formula; theory; remark; result
interface of NaSbO3 with CaZr0.5Ti0.5O3, (001) orientation, at the in-plane lattice constant of SrTiO3; an ML model of a dielectric-dependent hybrid with spin–orbit coupling; this method failed a lab check; electron barrier from NaSbO3 into CaZr0.5Ti0.5O3 2.22 eV
interface of SrTi0.75Ge0.25O3 with CaSnO3, (001) orientation, at the in-plane lattice constant of NdGaO3; an ML model of a dielectric-dependent hybrid with spin–orbit coupling; this method failed a lab check; electron barrier from SrTi0.75Ge0.25O3 into CaSnO3 0.68 eV
β-Al0.25In0.25Ga1.5O3/β-AlGaO3 on β-Al0.25Ga1.75O3(010); an ML model of a dielectric-dependent hybrid with spin–orbit coupling; this method failed a lab check; electron barrier from β-Al0.25In0.25Ga1.5O3 into β-AlGaO3 1.13 eV
β-Al0.5In0.25Ga1.25O3/β-AlIn0.5Ga0.5O3 on β-Ga2O3(010); an ML model of a dielectric-dependent hybrid with spin–orbit coupling; this method failed a lab check; electron barrier from β-Al0.5In0.25Ga1.25O3 into β-AlIn0.5Ga0.5O3 -0.19 eV
β-Al0.25In0.25Ga1.5O3/β-AlIn0.25Ga0.75O3 on β-Al1.25In0.25Ga0.5O3(001); an ML model of a dielectric-dependent hybrid with spin–orbit coupling; this method failed a lab check; electron barrier from β-Al0.25In0.25Ga1.5O3 into β-AlIn0.25Ga0.75O3 0.54 eV
interface of β-AlIn0.5Ga0.5O3 with β-Al1.25In0.25Ga0.5O3, (001) orientation, at the in-plane lattice constant of β-In0.25Ga1.75O3; an ML model of a dielectric-dependent hybrid with spin–orbit coupling; this method failed a lab check; electron barrier from β-AlIn0.5Ga0.5O3 into β-Al1.25In0.25Ga0.5O3 0.44 eV
interface of KTa0.75Sb0.25O3 with Ba0.5Pb0.5TiO3, (001) orientation, at the in-plane lattice constant of LaAl0.5Ga0.5O3; an ML model of a dielectric-dependent hybrid with spin–orbit coupling; this method failed a lab check; electron barrier from KTa0.75Sb0.25O3 into Ba0.5Pb0.5TiO3 -0.38 eV
LaSc0.75Y0.25O3/La0.5Y0.5LuO3 on PrScO3(001); an ML model of a dielectric-dependent hybrid with spin–orbit coupling; this method failed a lab check; electron barrier from LaSc0.75Y0.25O3 into La0.5Y0.5LuO3 0.51 eV
La0.5Bi0.5Ga0.5In0.5O3/BaTiO3 on YLuO3(001); an ML model of a dielectric-dependent hybrid with spin–orbit coupling; this method failed a lab check; electron barrier from La0.5Bi0.5Ga0.5In0.5O3 into BaTiO3 -1.19 eV
interface of β-(In0.25Ga0.75)2O3 with β-(In0.125Ga0.875)2O3, (010) orientation, at the in-plane lattice constant of β-In0.25Ga1.75O3; an ML model of a dielectric-dependent hybrid with spin–orbit coupling; this method failed a lab check; electron barrier from β-In0.5Ga1.5O3 into β-In0.25Ga1.75O3 0.22 eV
interface of Ba0.5Sr0.5HfO3 with KNbO3, (001) orientation, at the in-plane lattice constant of SrHf0.75Ti0.25O3; an ML model of a dielectric-dependent hybrid with spin–orbit coupling; this method failed a lab check; electron barrier from Ba0.5Sr0.5HfO3 into KNbO3 -2.66 eV
interface of BiLuO3 with Sr0.5Pb0.5ZrO3, (001) orientation, at the in-plane lattice constant of BaZrO3; an ML model of a dielectric-dependent hybrid with spin–orbit coupling; this method failed a lab check; electron barrier from BiLuO3 into Sr0.5Pb0.5ZrO3 0.81 eV